Estimates from a network trained on simulations for known or invented materials (not calculations)

ML-r²SCAN with hybrid band edges predicts that the single-layer MoS2/amorphous GeO2 interface (remark: a learned potential made the glass; this method failed a lab check) has an electron barrier of 0.8 eV.

ML-r²SCAN with hybrid band edges predicts that amorphous Nb0.8La0.2O2.3 on 4H-SiC (remark: a learned potential made the glass; this method failed a lab check) has an electron barrier of -0.1 eV.